Surrogate-model predictions

## YOF (space group R-3m), +5 state of Ta in interstitial configuration, rhombohedral
ML-predicted r2SCAN results
long-range migration barrier: 2.41 eV

## Al2O3, 0 state of Hf_i, corundum
ML-HSE06 results
migration barrier: 2.08 eV

## zinc-blende ZnTe, F_Te–V_Te complex in charge state +3
surrogate r2SCAN results
hopping barrier for long-range diffusion: 1.39 eV

## β-Si3N4, C_N + V_N complex in charge state 0
ML-r2SCAN results
kinetic barrier to long-range diffusion: 5.07 eV